Estimated by a model fitted to DFT

[ML-r2SCAN+rVV10] cubic NbO (100)/hexagonal K3As (0001) interface (remark: this method failed a lab check: work of separation): work of separation = 0.93 J/m²
[ML-r2SCAN+rVV10] hexagonal Ti2AlN (10-10)/orthorhombic NiSb2 (101) interface: work of separation = 1.49 J/m²